Machine-learning estimates, not calculations

ML-estimated r²SCAN+rVV10 predicts that TiAl(101) on TaN(11−20) (ε-TaN structure) (remark: this method has passed no lab check, and failed one on pairs that react) has a work of separation of 3.06 J/m².
ML-estimated r²SCAN+rVV10 predicts that the Ti (0001)/CdF₂ (111) interface (remark: this method failed a lab check: a work of adhesion's change between two substrates) has a work of separation of 3.17 J/m².
ML-estimated r²SCAN+rVV10 gives LaPd₃ (100) [Pm3̄m] on a Mo₂B (001) [I4/mcm] substrate a work of separation of 4.08 J/m².
ML-estimated r²SCAN+rVV10 gives Pd₄Se (110) [P4̄2₁c] on a CeO₂ (110) [Fm3̄m] substrate (remark: this method failed a lab check: work of separation) a work of separation of 1.64 J/m².
ML-estimated r²SCAN+rVV10 gives Pm-3m YPt3(100) on P63/mmc InGaO3(11-20) (remark: this method failed a lab check: work of separation) a work of separation of 3.21 J/m².
ML-estimated r²SCAN+rVV10 predicts that Mg₃P₂O₈ (011) [P2₁/c] on a FeP₂ (001) [Pnnm] substrate has a work of separation of 0.62 J/m².
ML-estimated r²SCAN+rVV10 gives YAg (110) [Pm3̄m] on a ScSi (010) [Cmcm] substrate a work of separation of 1.92 J/m².
ML-estimated r²SCAN+rVV10 predicts that Fm-3m HfN(100) on P42/mnm RuO2(110) has a work of separation of 4.09 J/m².
ML-estimated r²SCAN+rVV10 predicts that PbS (111) [Fm3̄m] on an AlAs (111)A [F4̄3m] substrate has a work of separation of 0.58 J/m².
ML-estimated r²SCAN+rVV10 predicts that C2/m CuAl(001) on Fm-3m CsF(100) (remark: this method failed a lab check: work of separation) has a work of separation of 0.57 J/m².
ML-estimated r²SCAN+rVV10 predicts that BaSe₃ (100) [P4̄2₁m] on a RbSmSe₂ (0001) [R3̄m] substrate has a work of separation of 0.51 J/m².
ML-estimated r²SCAN+rVV10 predicts that ZnSb₂O₆ (100) [P4₂/mnm] on a CaO (100) [Fm3̄m] substrate has a work of separation of 0.76 J/m².
ML-estimated r²SCAN+rVV10 predicts that Ti₈C₅ (011̄5) [R3̄m] on a GeTe (110) [Fm3̄m] substrate (remark: this method failed a lab check: work of separation) has a work of separation of 2.24 J/m².
ML-estimated r²SCAN+rVV10 gives Mo (110) [Im3̄m] on an InGaO₃ (0001) [P6₃/mmc] substrate (remark: this method failed a lab check: work of separation) a work of separation of 2.41 J/m².
ML-estimated r²SCAN+rVV10 predicts that NiAl(110) on RuB2(110) (ruthenium diboride structure) (remark: this method has passed no lab check, and failed one on pairs that react) has a work of separation of 3.49 J/m².
ML-estimated r²SCAN+rVV10 predicts that YPt₂ (110) [Fd3̄m] on an YbIn (110) [Pm3̄m] substrate has a work of separation of 3.01 J/m².